Rough figures, taken from calculations and perturbed at random.

The short answer is that the approximate DFT (r2SCAN) (0/−) defect level above the top of the valence band for a substitutional As impurity at the N site in AlN (remark: As_N can rearrange into a lower defect; at or just beyond a band edge in HSE06) is 5.31 eV.
This section concerns the Ti-vacancy pair (Ti_Si–V_Si) in 4H-SiC (remark: Ti_Si–v_Si(-4) may not be converged; Ti_Si–v_Si can rearrange into a lower defect), whose (3−/4−) defect level above the top of the valence band in approximate DFT (r2SCAN) is about 2.59 eV.
What does approximate hybrid DFT (HSE06) give for the (+/0) defect level above the top of the valence band of the Ga-Nb pair (Ga_Ti–Nb_Ti) in rutile TiO2 (remark: sensitive to the host's soft mode)? 0.40 eV.
Our approximate hybrid DFT (HSE06) estimate of the (−/3−) defect level above the top of the valence band for the Mg-P pair (Mg_Si–P_Si) in β-Si3N4 is about 4.42 eV.
Property: (3−/4−) defect level above the top of the valence band; system: Ca on Ga's site next to a vacancy of Ga in wurtzite GaN (P63mc) (remark: Ca_Ga–v_Ga(-4) may not be converged; Ca_Ga–v_Ga can rearrange into a lower defect); approximate DFT (r2SCAN) value: 2.61 eV.
Approximate hybrid DFT (HSE06) | C on N's site next to Cd on Ga's site in wurtzite GaN (P63mc) | (−/2−) defect level above the top of the valence band | about 2.81 eV
